ML estimates for real and hypothetical materials (not simulated directly):

1. Na3NiO3 (No. 2): ML-r²SCAN+U hole effective mass 14 m0
2. P2Te2S9 (No. 9): ML-r²SCAN hole effective mass 2.5 m0
3. Ba3CeScS6 (P-1): ML-r²SCAN+rVV10 hole effective mass 45 m0
4. Ba2CeNpAs4 (P2/m): ML-r²SCAN+rVV10 hole effective mass 1.1 m0
5. Li2PtS3 (P3): ML-r²SCAN hole effective mass 1.8 m0
6. KPtAsS4 (No. 140): ML-r²SCAN+rVV10 hole effective mass 1.9 m0
7. Cs7In5Si6O22 (No. 166): ML-r²SCAN hole effective mass 7 m0
8. KNaEuNbO5 (No. 129): ML-r²SCAN hole effective mass 6 m0
9. In3HFe2O8 (No. 15): ML-r²SCAN hole effective mass 5 m0
10. C10H21NO7 (No. 2): ML-r²SCAN+rVV10 hole effective mass 12 m0
11. Sr4PS2Cl (No. 139): ML-r²SCAN+rVV10 hole effective mass 0.7 m0
12. CaNi2(PO4)2 (No. 15): ML-r²SCAN+U+rVV10 hole effective mass 8 m0
13. Sr4SnTe5 (No. 12): ML-r²SCAN+rVV10 hole effective mass 1.4 m0
14. BaAlSe3 (No. 14): ML-r²SCAN+rVV10 hole effective mass 1.5 m0
15. RbSr12GdTe5S9 (No. 14): ML-r²SCAN+rVV10 hole effective mass 0.8 m0
16. ZrSnSiO6 (No. 14): ML-r²SCAN+rVV10 hole effective mass 4 m0
17. LaTiNbO6 (No. 19): ML-r²SCAN hole effective mass 5 m0
18. C10H13Sr2O7Re (No. 2): ML-r²SCAN+rVV10 hole effective mass 21 m0
19. YPSe3O (C2): ML-r²SCAN+rVV10 hole effective mass 0.9 m0
20. C3H4CuP3Br (P-1): ML-r²SCAN+rVV10 hole effective mass 7 m0
21. UNb3Cl7O7 (No. 194): ML-r²SCAN hole effective mass 5 m0
22. SmGd2Al3Te3O18 (P1): ML-r²SCAN hole effective mass 7 m0
23. KNaTeCl6 (No. 149): ML-r²SCAN+rVV10 hole effective mass 13 m0
24. ordered K0.25Rb1.75CdH4 (No. 1): ML-r²SCAN hole effective mass 2.9 m0
25. KBaCaNpO5 (No. 7): ML-r²SCAN hole effective mass 16 m0
26. InMnO(AsO4) (P212121): ML-r²SCAN+U hole effective mass 12 m0
27. Y11Ga20CrO48 (No. 5): ML-r²SCAN hole effective mass 22 m0
28. SrCeCu2O4 (No. 1): ML-r²SCAN+U hole effective mass 5 m0
29. Ba2Eu2ZnPtO8 (No. 62): ML-r²SCAN hole effective mass 4 m0
30. RbErZnTe3 (Cmcm): ML-r²SCAN+rVV10 hole effective mass 0.4 m0
31. UHSI (No. 160): ML-r²SCAN+rVV10 hole effective mass 9 m0
32. Se9H6O3Ge (P-1): ML-r²SCAN+rVV10 hole effective mass 2.6 m0